Estimated by a model fitted to DFT

formula & method & remark & result \\
\hline
Li2Se(111) covered by Ni2Si(101) & ML-r2SCAN+rVV10 & this method failed a lab check: work of separation & work of separation (WoS) 0.87 J/m^2 \\
Pm-3m TmAu(110) on Imm2 Cu2SnTe3(121) & ML-r2SCAN+rVV10 & - & work of separation (WoS) 1.71 J/m^2 \\
ZnPdF6(01-12) covered by TiRu(110) & ML-r2SCAN+rVV10 & this method failed a lab check: work of separation & work of separation (WoS) 5 J/m^2 \\
AlGa3N4(010) [wurtzite (11-20)] covered by ZrGe2(010) & ML-r2SCAN+rVV10 & this method failed a lab check: work of separation & work of separation (WoS) 2.77 J/m^2 \\
R-3c Fe2O3(10-11) on Cmcm NaAlF4(010) & ML-r2SCAN+rVV10 & - & work of separation (WoS) 0.41 J/m^2 \\
Cu2CdSiS4(010) covered by SrZn2P2(10-11) & ML-r2SCAN+rVV10 & - & work of separation (WoS) 0.47 J/m^2 \\
Cmm2 V2MoO8(010) on F-43m AlP(110) & ML-r2SCAN+rVV10 & - & work of separation (WoS) 1.76 J/m^2 \\
Mg(10-10) covered by Cu3Ge(100) & ML-r2SCAN+rVV10 & - & work of separation (WoS) 1.86 J/m^2 \\
LuIr2(110) covered by NbGa3(112) & ML-r2SCAN+rVV10 & - & work of separation (WoS) 3.74 J/m^2 \\
BaCu2O2(100) covered by SiGe(110) & ML-r2SCAN+rVV10 & - & work of separation (WoS) 0.89 J/m^2 \\
P6/mmm MgB2(10-10) on R-3m RbSmO2(0001) & ML-r2SCAN+rVV10 & this method failed a lab check: work of separation & work of separation (WoS) 0.55 J/m^2 \\
Li(110) deposited on W5Si3(101) & ML-r2SCAN+rVV10 & this method has passed no lab check, and failed one on pairs that react & interfacial cleavage energy 2.31 J/m^2 \\
AgCd2GaS4(100) covered by VB2(10-12) & ML-r2SCAN+rVV10 & this method failed a lab check: work of separation & work of separation (WoS) 2.07 J/m^2 \\
BaHCl(001) covered by YMg(100) & ML-r2SCAN+rVV10 & this method failed a lab check: work of separation & work of separation (WoS) 0.52 J/m^2 \\
SrAgP(10-10) covered by SrHg(110) & ML-r2SCAN+rVV10 & this method failed a lab check: work of separation & work of separation (WoS) 1.06 J/m^2 \\
Ta(110) deposited on LaGaO3(100) & ML-r2SCAN+rVV10 & this method failed a lab check: a work of adhesion's change between two substrates & interfacial cleavage energy 2.9 J/m^2 \\
Ru2Si(010) covered by TaS2(0001) & ML-r2SCAN+rVV10 & - & work of separation (WoS) 1.72 J/m^2 \\
Mo(100) covered by Rh(110) & ML-r2SCAN+rVV10 & - & work of separation (WoS) 5.37 J/m^2 \\
P43212 SiO2(100) on R-3m Bi2Te2S(0001) & ML-r2SCAN+rVV10 & - & work of separation (WoS) 0.64 J/m^2 \\
Ge2ON2(110) covered by trigonal GeO2(10-10) & ML-r2SCAN+rVV10 & - & work of separation (WoS) 3.3 J/m^2 \\
Nb(110) deposited on VB(101) & ML-r2SCAN+rVV10 & this method has passed no lab check, and failed one on pairs that react & interfacial cleavage energy 4.67 J/m^2 \\
AuSn4(001) covered by Os(10-10) & ML-r2SCAN+rVV10 & - & work of separation (WoS) 2.87 J/m^2 \\
K3Sb(0001) covered by LiPd(0001) & ML-r2SCAN+rVV10 & this method failed a lab check: work of separation & work of separation (WoS) 0.84 J/m^2 \\
AlN(0001)B covered by ScCl3(0001) & ML-r2SCAN+rVV10 & - & work of separation (WoS) 0.53 J/m^2 \\